Predictions of a model fitted to DFT for known or invented materials:

We ran ML-r2SCAN with HSE06's shift on amorphous Ta53Hf47 oxide (remark: a learned potential made the glass; this method failed a lab check) and found that its estimated Tauc gap is 4.81 eV.
We ran ML-r2SCAN+rVV10 with HSE06 band edges on an As_Ge center in Ag2 Cd1 Ge1 Se3 Te1 (Cm) (in the growth that favours it most) (remark: further charges may be stable) and found that its formation energy with Fermi level in mid gap is 0.91 eV.
When a ScIr/a-ZrO₂ stack is calculated with ML-DFT (r2SCAN) (remark: a learned potential made the glass; this method failed a lab check), the effective work function is 3.74 eV.
When a-Te-Se-Ge-S (37 at.% Se, 17 at.% Ge and 6 at.% S, balance Te) is calculated with ML-DFT (r2SCAN) (remark: a learned potential made the glass), the static dielectric constant is 15.8.
We ran ML-HSE06 with spin–orbit coupling on Zn0.3125Cd0.6875Se/Al0.75Ga0.25As0.5625Sb0.4375 on InP(001) (remark: this method failed a lab check) and found that its hole barrier from the first layer into the second is -0.95 eV.
When In5 Pt1 Te8 (F4̄3m) is calculated with ML-DFT (r2SCAN), the bulk modulus is 47.6 GPa.
When an Al_Sn center in barium stannate (C2/c) is calculated with ML-r2SCAN with HSE06 band edges (remark: further charges may be stable), the transition level above valence band (0/-1) is 1.48 eV.
We ran ML-r2SCAN with HSE06 band edges on the Ta₂B/Ga₂AsSb (110) interface (remark: this method failed a lab check) and found that its electron barrier is 0.02 eV.
When NbNi9Ga2 (P4/mmm) is calculated with ML-DFT (r2SCAN), the plasma frequency is 2.30 eV.
When Dy3 Fe2 O12 Sn1 (I4₁22) is calculated with ML-r2SCAN+U, the mean electron mass is 5.8 m_e.
We ran ML-r2SCAN+rVV10 with HSE06 band edges on Ti(0001) on Nb2O5(111) (B-type pentoxide structure) and found that its electron barrier is 0.33 eV.
When a neutral V_Co center in Co1 Ni1 U1 (Imma) (Co-rich) is calculated with ML-DFT (r2SCAN), the defect formation energy is 1.56 eV.